Surrogate-model predictions

Formula  Space group  System  Method  Remark  Result
zinc-blende SiC  -  Bi at the C position next to Cu at an interstitial site  ML-HSE  shallow levels aren't counted  (0/+) donor level below the conduction band 0.39 eV
monoclinic HfO2  No. 14  Fe at the Hf position next to Mo at the Hf position  estimated HSE  -  E_bind for (Fe_Hf–Mo_Hf)^{-} from Fe_Hf^{-} + Mo_Hf^{0} (positive if bound) 0.31 eV
α-Al2O3  -  Ga at the Al position next to N at the O position  ML-estimated HSE  shallow levels aren't counted  (−/0) acceptor level below the conduction band 5.27 eV